ML-PBEsol gives TmTiN2 (thulium titanium nitride) (space group #166) a bulk modulus B of 238 GPa.